Values estimated by a neural network for materials that may not exist (not first-principles results)

compound & symmetry & functional & n$_o$(589 nm) \\
\hline
PdAg$_2$F$_8$ & P-3m1, no. 164 & ML-r2SCAN shifted to the HSE06 gap & 2.6 \\
YAl3(BO3)4 & R32 & ML-r2SCAN shifted to the HSE06 gap & 1.7 \\
Rb4Li4Yb2Be5F22 & P3m1 & ML-r2SCAN shifted to the HSE06 gap & 1.5 \\
Pb$_2$GeI$_6$ & P-31m, no. 162 & ML-r2SCAN shifted to the HSE06 gap + SOC & 3.1 \\
BiNa$_2$CsCl$_6$ & R3, no. 146 & ML-r2SCAN+rVV10 shifted to the HSE06 gap & 1.8 \\
C$_6$H$_6$N$_9$Na$_3$O$_3$ & P-62c, no. 190 & ML-r2SCAN+rVV10 shifted to the HSE06 gap & 1.8 \\
Rb3(B12H12)Br & R-3m & ML-r2SCAN shifted to the HSE06 gap & 1.8 \\
ordered GaSb$_{0.5}$As$_{0.5}$ & P-4m2, no. 115 & ML-r2SCAN+rVV10 shifted to the HSE06 gap & 4.1 \\
MoNa$_3$Br$_8$ & I-42m, no. 121 & ML-r2SCAN shifted to the HSE06 gap & 2.1 \\
LaBiP2O8 & I-4m2 & ML-r2SCAN shifted to the HSE06 gap & 1.9 \\
CeSnPt$_2$O$_8$ & I-4m2, no. 119 & ML-r2SCAN shifted to the HSE06 gap & 2.9 \\
In$_2$CaTe$_4$ & I-4, no. 82 & ML-r2SCAN+rVV10 shifted to the HSE06 gap & 3.1 \\
MoCrF$_6$ & R-3, no. 148 & ML-r2SCAN+U shifted to the HSE06 gap & 1.7 \\
SrPtAl$_2$O$_6$ & R-3, no. 148 & ML-r2SCAN shifted to the HSE06 gap & 2.0 \\
GaPbF$_5$ & I4/m, no. 87 & ML-r2SCAN+U shifted to the HSE06 gap & 1.6 \\
Zn$_2$AgCs$_3$Br$_8$ & P-3m1, no. 164 & ML-r2SCAN+rVV10 shifted to the HSE06 gap & 1.8 \\
Na$_2$KSbO$_4$ & I-42m, no. 121 & ML-r2SCAN shifted to the HSE06 gap & 1.7 \\
Au$_2$CaF$_8$ & P4/mcc, no. 124 & ML-r2SCAN shifted to the HSE06 gap & 1.6 \\
Mo$_2$NaTlO$_8$ & P4/nnc, no. 126 & ML-r2SCAN shifted to the HSE06 gap & 2.1 \\
TlAs$_2$P$_2$IO$_6$ & P6/mmm, no. 191 & ML-r2SCAN+rVV10 shifted to the HSE06 gap & 2.1 \\
ordered BaW$_{0.5}$Mo$_{0.5}$O$_3$ & I4/mmm, no. 139 & ML-r2SCAN+U shifted to the HSE06 gap & 2.7 \\
NbBiO$_4$ & I4$_1$/amd, no. 141 & ML-r2SCAN shifted to the HSE06 gap + SOC & 2.3 \\
K5Fe3F14 & P4/mnc & ML-r2SCAN+U shifted to the HSE06 gap & 1.5 \\
CaB$_2$S$_4$ & R-3, no. 148 & ML-r2SCAN+rVV10 shifted to the HSE06 gap & 2.4 \\
CsRbBa2Bi2 & R32 & ML-r2SCAN shifted to the HSE06 gap + SOC & 3.2 \\
ScInRaF$_6$ & P3m1, no. 156 & ML-r2SCAN+U shifted to the HSE06 gap & 1.7 \\
BeMg$_2$Se$_2$S & P6$_3$/m, no. 176 & ML-r2SCAN+rVV10 shifted to the HSE06 gap & 2.2 \\
BiGaF6 & R-3 & ML-r2SCAN shifted to the HSE06 gap + SOC & 1.6 \\
Ge$_6$H$_6$N$_9$Rb$_3$O$_3$ & P-62c, no. 190 & ML-r2SCAN+rVV10 shifted to the HSE06 gap & 1.8 \\
Sc$_2$GeI$_2$ & R-3m, no. 166 & ML-r2SCAN+rVV10 shifted to the HSE06 gap & 2.6 \\
SrBaAsCl & R3m, no. 160 & ML-r2SCAN+rVV10 shifted to the HSE06 gap & 2.8 \\
CsKTl2Br8 & I-4 & ML-r2SCAN+rVV10 shifted to the HSE06 gap & 2.0 \\